Task: estimate the ML-r²SCAN+U result for Cr3B7O13F (F-43c).
Answer: G-modulus 105 GPa

Q: What does ML-r2SCAN meta-GGA give for melt-quenched amorphous CaAlSiON (18.1 at.% Ca, 12.5 at.% Al, 12.5 at.% Si, 47.3 at.% O and 9.7 at.% N) (remark: a learned potential made the glass)?
A: The zero-frequency dielectric constant is 10.1.